Estimated by a model fitted to DFT

Calculations on Ge on C's site next to Si on C's site in 4H-SiC (P63mc) with ML-predicted HSE06 yield a binding energy (positive if they attract) (Fermi level at mid-gap) of -0.14 eV.